# Predictions of a model fitted to DFT for possibly hypothetical materials (not calculations)

Formula & Method & Work of separation without relaxation [J/m2] \\
\hline
Ir(100)/1L SnSe & ML-r2SCAN+rVV10 & 2.93 \\
monolayer ZrSe3 on Sn(100) & ML-r2SCAN+rVV10 & 0.69 \\
Re(10$\bar{1}$0)/1L MoS$_2$ & ML-r2SCAN+rVV10 & 1.85 \\
NbS$_2$/1L HfSe$_2$ & ML-r2SCAN+rVV10 & 0.27 \\
monolayer TiS3 on Pb(111) & ML-r2SCAN+rVV10 & 0.50 \\
monolayer GaTe on TaN(100) & ML-r2SCAN+rVV10 & 1.34 \\
Ca$_2$N/1L antimonene & ML-r2SCAN+rVV10 & 1.77 \\
Pb(110)/1L MoSi$_2$N$_4$ & ML-r2SCAN+rVV10 & 0.29 \\